formula & symmetry & method & sum of IR intensities [km/mol] \\
\hline
AgBS2 & I-42d & ML-r2SCAN & 1633 \\